# Surrogate-model predictions for possibly hypothetical materials (not simulated directly)

formula & symmetry & method & remark & result \\
\hline
CaMn2CoSnF10 & I41/a & ML-r2SCAN+U and HSE06 & - & electronic permittivity 2.52 \\
GaYScOxNy glass (Ga:Y:Sc = 47:41:12, O:N = 91:9) & - & ML-HSE06 & a learned potential made the glass & predicted gap with tail states 4.08 eV \\
Sr4SnTe5 & I4 & ML-r2SCAN+rVV10 & - & hole mass 0.71 m_e \\
amorphous Sb22Ge15Ga7Se56 & - & ML-r2SCAN+D3 & a learned potential made the glass & formation energy -0.23 eV/atom \\